ML-r²SCAN+rVV10 predicts that LiSi5Ge3As8 in P-1 has an effective mass of electrons of 0.45 m_e.

ML-r²SCAN gives Mg2SnGeN4 in Pmn21 an effective mass of electrons of 0.216 m_e.

ML-r²SCAN+rVV10 gives HgSnO2F in P4mm an effective mass of electrons of 0.40 m_e.

ML-r²SCAN gives CuSN2 in Imm2 an effective mass of electrons of 1.41 m_e.

ML-r²SCAN+rVV10 predicts that Rb4InBr5 in I4 has an effective mass of electrons of 0.73 m_e.

ML-r²SCAN gives Np2BaCs2O7 in I4/mmm an effective mass of electrons of 5.5 m_e.

ML-r²SCAN predicts that Cd2RbFrSb2O8 in C2/m has an effective mass of electrons of 0.37 m_e.

ML-r²SCAN predicts that AlTl2Cs3O6 in C2/m has an effective mass of electrons of 0.41 m_e.

ML-r²SCAN+rVV10 predicts that C24H20N2O10Hf2 in P-1 has an effective mass of electrons of 7.7 m_e.

ML-r²SCAN predicts that Be4Ga5Al3O16 in P-1 has an effective mass of electrons of 0.40 m_e.

ML-r²SCAN gives LiNa2AlF6 in Fm-3m an effective mass of electrons of 0.60 m_e.

ML-r²SCAN predicts that Pb2AgLiF6 in R-3 has an effective mass of electrons of 0.87 m_e.